Rough figures, taken from calculations and perturbed at random.

The entry for Mn_i migration in orthorhombic disilicon dinitride oxide (Cmc2_1, #36, orthorhombic, neutral, unpaired electrons: 3) (remark: In HSE06 the form with 5 unpaired electrons is 0.12 eV lower, and its own barrier is 0.47 eV) records the approximate DFT-r2SCAN upper bound to the energy barrier for 2D migration in the (1 0 0) plane as about 2.35 eV.
What does approximate DFT-r2SCAN give for the Em (3D, upper bound) of vacancy-mediated chlorine diffusion on the oxygen sublattice in rhombohedral lithium metatantalate (R3c, #161, rhombohedral, +3 charge state) (remark: The guest and the vacancy have formal charges of one sign, so they may repel, and be kept together only by the definition)? 1.31 eV.
Going by approximate DFT-r2SCAN, the Em (3D, upper bound) for vacancy-mediated phosphorus diffusion on the nitrogen sublattice in hexagonal aluminium nitride (P6_3mc, #186, wurtzite, +1 charge state) should be 4.98 eV.
Approximate DFT-r2SCAN puts the Em (3D, upper bound) for Na migration by the interstitial mechanism in HfSiO4 (I41/amd, zircon-type, charge +1) at about 2.0 eV.
At the approximate DFT-r2SCAN level, the Em (3D, upper bound) for vacancy-mediated lanthanum diffusion on the aluminum sublattice in monoclinic aluminum(III) oxide (C2/m, #12, θ-phase, -3 charge state) (remark: The r2SCAN search in the smaller supercell gave a path whose top lies 0.3 eV above this path's highest saddle in that same cell) is 3.54 eV.
Turning to Sb migration by the interstitial mechanism in Ga2O3 (C2/m, β-phase, charge +3), the approximate DFT-r2SCAN Em (3D, upper bound) amounts to 1.8 eV.
With approximate DFT-r2SCAN, the Em (3D, upper bound) for O_i migration in orthorhombic titanium disilicide (Fddd, #70, C54) is about 0.54 eV.
Checked the approximate DFT-r2SCAN Em (3D, upper bound) for Fe_i migration in hexagonal zinc monoxide (P6_3mc, #186, wurtzite, +3 charge state, unpaired electrons: 5) (remark: In r2SCAN a form with the displaced host atom further from the guest, or the host further rearranged, lies up to 0.3 eV below the lowest compact form) and got 1.35 eV.
With the approximate DFT-r2SCAN functional, the upper bound to the energy barrier for 2D migration in the (0 0 1) plane for N migration by the vacancy mechanism in Ga2O3 (C2/m, β-phase, on O's site, paired with a vacancy of O, charge -1) works out to about 3.95 eV.
Based on approximate DFT-r2SCAN, the Em (3D, upper bound) for Ca_i migration in hexagonal zinc monoxide (P6_3mc, #186, wurtzite, +2 charge state) (remark: In r2SCAN a form with the displaced host atom further from the guest, or the host further rearranged, lies up to 0.3 eV below the lowest compact form) is estimated at about 1.06 eV.
The value we adopt for the approximate DFT-r2SCAN Em (3D, upper bound) of vacancy-mediated scandium diffusion on the titanium sublattice in tetragonal titanium(IV) oxide (I4_1/amd, #141, anatase, -5 charge state) (remark: The guest and the vacancy have formal charges of one sign, so they may repel, and be kept together only by the definition) is 1.90 eV.
For Ta_i migration in monoclinic ordered Hf0.5Zr0.5O2 (Pc, #7, ordered ferroelectric, +5 charge state) (remark: The r2SCAN search in the smaller supercell gave a path whose top lies 0.3 eV above this path's highest saddle in that same cell; r2SCAN's barrier changed by -0.65 eV from the smaller supercell to the larger, so it may not be converged in the cell's size), the approximate DFT-r2SCAN upper bound to the energy barrier for 2D migration in the (0 1 0) plane is 2.72 eV.
According to approximate DFT-r2SCAN, the Em (3D, upper bound) for Ca migration by the interstitial mechanism in ZnO (P63mc, wurtzite, charge +2) (remark: In r2SCAN a form with the displaced host atom further from the guest, or the host further rearranged, lies up to 0.3 eV below the lowest compact form) equals about 0.78 eV.
